These calculated values have been blurred a little, so none is exact

approximate HSE06 run on monoclinic Ga2O3, beryllium atom occupying a gallium site paired with carbon substituting for oxygen finished: position of the +1/-1 level above the VBM = 2.55 eV
approximate HSE06 run on monoclinic ZrO2, Ca on Zr's site next to Ca on Zr's site (remark: the host may rearrange around Ca_Zr–Ca_Zr(0); the host may rearrange around Ca_Zr–Ca_Zr(-1)) finished: location of ε(0/-1) above the valence band edge = 0.53 eV
approximate HSE06 run on sapphire (Al2O3), C atom occupying an Al site finished: transition level above valence band (0/-1) = 4.77 eV
approximate HSE06 run on bixbyite Y2O3, Zn in place of one Y atom (remark: the host may rearrange around Zn_Y(+1)) finished: ε(+1/0) above the valence band maximum = 1.08 eV
approximate HSE06 run on beta-Si3N4, single O atom replacing N with Mg at a site normally held by Si as its nearest neighbour finished: thermodynamic charge transition level (+1/0) from the valence band = -0.01 eV
approximate HSE06 run on cubic In2O3, vacancy on the O site beside a missing In atom (remark: the host may rearrange around v_In–v_O(+3); the host may rearrange around v_In–v_O(+2)) finished: (+3/+2) level measured from the valence band maximum = 0.55 eV
approximate HSE06 run on HfZrO4 in Pc, Al_Zr-W_Hf complex, an ordered alloy finished: -2/-3 ionization level above the VBM = 5.14 eV
approximate HSE06 run on 4H-SiC in P63mc, substitutional Mg on the Si sublattice paired with a F_i interstitial finished: location of ε(-1/-3) above the valence band edge = 2.39 eV
approximate HSE06 run on wurtzite GaN, 1NN complex of a vacancy on the Ga sublattice with the Cd_Ga substitutional defect (remark: Cd_Ga–v_Ga(-4) may not be converged; Cd_Ga–v_Ga can rearrange into a lower defect) finished: location of ε(-3/-4) above the valence band edge = 3.02 eV
approximate HSE06 run on monoclinic HfO2 in P21/c, La_Hf-F_i complex (remark: the host may rearrange around La_Hf–F_i(0)) finished: (0/-2) level measured from the valence band maximum = 1.68 eV
approximate HSE06 run on silicon, bismuth in place of one silicon atom paired with antimony replacing a silicon atom finished: +2/+1 charge-state transition energy above the VBM = 1.14 eV
approximate HSE06 run on rutile SnO2, Ca in place of one Sn atom finished: transition level above valence band (-1/-2) = 1.32 eV